Estimates, from a fitted model

Columns: ML-estimated highest phonon frequency [cm-1]; ML-estimated Debye temperature [K]; ML-estimated bulk modulus [GPa]
MoSF4: 772 190 12.6
V0.8Fe1.2O3: 731 460 135
MgIn2Ag2Te5: 251 160 33.9
NaLi6TaO6: 769 580 92